Estimates, from a fitted model

Table. ML-estimated band gap E_g [eV].
Y6BaGe7O24 = 5.3
K0.8Fe1.57Ni0.03Se2 = 0.56
Pt3K2Se4 = 1.6
Ag2HgI3.5Br0.5 (I-4, tetragonal) = 2.5
Na0.9K0.1YS4O10 (P42/nbc, tetragonal) = 4.7
ZnGa1.8Al0.2O4 (Fd-3m, cubic) = 4.7
Cu6S8SnW = 1.5
BeSe0.98S0.02 = 3.9
CuGaS1.63Se0.37 = 2.3
NiH5C2S = 3.1
Cu2ZnSn0.68Ge0.32S4 = 1.6
Sn2SbS1.3Se0.7I3 (Cmcm, orthorhombic) = 1.5
MoZrLi2O6 = 3.2
Ga0.94Al0.06Te (P63/mmc, hexagonal) = 1.6
Na4Pd2BiSe21 = 1.3
La2K2P2S9 = 3.5
NaCeSn2Se6 = 1.2
Cu0.09Ba2.91Co2O6 = 1.2
CeV2Bi0.4Sc0.6S8 = 0.9
TlIrO2 = 0.9
InZnAlSe4 (I-4, tetragonal) = 2.5
ZnCeAsSe = 1.0
RbI0.8Br0.2 (Fm-3m) = 5.8
Ca0.97Ba0.03Zn2As2 = 1.2
Ge0.03TePb0.97 = 0.30
Tl0.85Rb0.15F = 3.9
HgEuGeTe4 = 1.2
Li2Hf0.8Zr0.2TeO6 = 4.1
Rb3Fe6ClO10 = 1.9
Os0.9Ir0.1O2 = 0.76
Y2P2MnO (C2/m, monoclinic) = 0.70
AgVO5Se = 2.1